NaLiF2 [No. 41] was studied in ML-r²SCAN+rVV10, where its vibrational free energy (298 K) equals 24 meV/atom.
Within ML-r²SCAN, YOF [No. 166] is found to have a vibrational free energy (298 K) of 29 meV/atom.
Within ML-r²SCAN+rVV10, Cs3AlSe3 [No. 14] is found to have a vibrational free energy (298 K) of -68 meV/atom.
BaHoAgSe3 [No. 63] was studied in ML-r²SCAN+rVV10, where its vibrational free energy (298 K) equals -53 meV/atom.